crystal; space group; theory; estimated band gap [eV]
PtLa4N2Te2; C2/m; ML-HSE06; 1.2
IrAsS; P2/m; ML-HSE06+D3; 2.0
W6Ti7O30; P1; ML-HSE06; 0.7
Ca2Sb2O7; P3121; ML-HSE06; 3.9
Hf11N12; P-1; ML-HSE06; 0.0
Bi5ZnCs6; Pmmn; ML-HSE06; 0.3
SrMnGe2O6; R-3; ML-HSE06; 3.5
MnCaMg14O16; Pmmm; ML-HSE06; 3.9